Estimated by a model fitted to DFT

- tetragonal CuInS₂(110)/half-Heusler ThNiSn(110) stack: ML-estimated r²SCAN+rVV10 ideal work of separation 1.7 J m-2
- hexagonal Hf(0001)/rhombohedral Sr₂NI(0001) stack: ML-estimated r²SCAN+rVV10 (remark: this method failed a lab check: work of separation) ideal work of separation 0.6 J m-2
- tetragonal CuAu(110)/cubic Fe(111) stack: ML-estimated r²SCAN+rVV10 ideal work of separation 3.1 J m-2
- hexagonal Cd(0001)/trigonal BaMg₂Bi₂(0001) stack: ML-estimated r²SCAN+rVV10 (remark: this method failed a lab check: work of separation) ideal work of separation 0.8 J m-2
- Pt(001)–TaN(110) (rock salt structure) interface: ML-estimated r²SCAN+rVV10 (remark: this method has passed no lab check, and failed one on pairs that react) ideal work of separation 4.5 J m-2
- rhombohedral Ni₃C(112̄3)/Co2Si-type Ni₂Ge(001) stack: ML-estimated r²SCAN+rVV10 ideal work of separation 3.8 J m-2
- Pm-3m Ti3AlN(110) on P-3m1 Zr5Te6(10-11): ML-estimated r²SCAN+rVV10 ideal work of separation 2.3 J m-2
- antiperovskite Ti₃AlC(100)/cubic YSe(100) stack: ML-estimated r²SCAN+rVV10 ideal work of separation 2.3 J m-2
- orthorhombic NiSi(111)/body-centered cubic Nb(110) stack: ML-estimated r²SCAN+rVV10 ideal work of separation 4.1 J m-2
- P42/mnm Ti2N(110) on P63/mmc CaIn2P2(0001): ML-estimated r²SCAN+rVV10 (remark: this method failed a lab check: work of separation) ideal work of separation 2.8 J m-2
- cubic La₂Hf₂O₇(110)/TiO₂(101) (I4₁/amd) stack: ML-estimated r²SCAN+rVV10 ideal work of separation 1.3 J m-2
- rhombohedral perovskite LaCuO₃(011̄2)/cubic Cu₃TaSe₄(110) stack: ML-estimated r²SCAN+rVV10 (remark: this method failed a lab check: work of separation) ideal work of separation 1 J m-2
- Im-3m Mo(111) on Pm-3m Ba3SnO(100): ML-estimated r²SCAN+rVV10 ideal work of separation 2.1 J m-2
- orthorhombic IrSi(010)/hcp Er(101̄1) stack: ML-estimated r²SCAN+rVV10 ideal work of separation 4 J m-2
- cubic PtSn₂(110)/CuAu-type NbIr(110) stack: ML-estimated r²SCAN+rVV10 ideal work of separation 3 J m-2
- Cmcm ScGe(111) on Fd-3m Si(111): ML-estimated r²SCAN+rVV10 (remark: this method failed a lab check: work of separation) ideal work of separation 2.3 J m-2
- Fm-3m Pd(111) on Pnma Sr3GeO(001): ML-estimated r²SCAN+rVV10 (remark: this method failed a lab check: work of separation) ideal work of separation 2 J m-2
- Ag(111) on Ta2C(01−12) (anti-CdI2 structure): ML-estimated r²SCAN+rVV10 (remark: this method has passed no lab check, and failed one on pairs that react) ideal work of separation 2.5 J m-2
- Fm-3m Au(100) on Pna21 CdP2(100): ML-estimated r²SCAN+rVV10 (remark: this method failed a lab check: work of separation) ideal work of separation 1.4 J m-2
- orthorhombic V₂C(010)/tetragonal TaO₂(100) stack: ML-estimated r²SCAN+rVV10 ideal work of separation 3.5 J m-2
- CrB-type TaB(001)/orthorhombic PtGe₂(010) stack: ML-estimated r²SCAN+rVV10 ideal work of separation 3.1 J m-2
- hexagonal SrPd₅(101̄0)/tetragonal SrMoO₄(001) stack: ML-estimated r²SCAN+rVV10 (remark: this method failed a lab check: work of separation) ideal work of separation 0.9 J m-2
- cubic ScPt(110)/face-centered cubic Pt(110) stack: ML-estimated r²SCAN+rVV10 ideal work of separation 4.3 J m-2
- orthorhombic Cr₃C₂(101)/hexagonal Sr(101̄1) stack: ML-estimated r²SCAN+rVV10 ideal work of separation 2.5 J m-2
- Au(001) on Ca-ended CaZrO3(010) (orthorhombic perovskite structure): ML-estimated r²SCAN+rVV10 (remark: this method failed a lab check: a work of adhesion's change between two substrates) ideal work of separation 1 J m-2
- trigonal Tm₂O₂S(011̄1)/tetragonal BaWO₄(101) stack: ML-estimated r²SCAN+rVV10 ideal work of separation 0.6 J m-2
- cubic Pd₃Sn(100)/bcc Cs(110) stack: ML-estimated r²SCAN+rVV10 ideal work of separation 1.2 J m-2
- Im-3m Mo(111) on P63/mmc BN(0001): ML-estimated r²SCAN+rVV10 (remark: this method failed a lab check: work of separation) ideal work of separation 0.5 J m-2
- cubic LuS(100)/fluorite-type DyH₂(110) stack: ML-estimated r²SCAN+rVV10 ideal work of separation 1 J m-2
- rhombohedral MoS₂(0001)/tetragonal HgCdTe₂(001) [zincblende (100)] stack: ML-estimated r²SCAN+rVV10 ideal work of separation 0.3 J m-2
- orthorhombic Sr₂PdO₃(001)/orthorhombic AgCuS(100) stack: ML-estimated r²SCAN+rVV10 ideal work of separation 0.5 J m-2
- cubic ZnS(110)/orthorhombic SrBi₂Ta₂O₉(100) stack: ML-estimated r²SCAN+rVV10 ideal work of separation 0.6 J m-2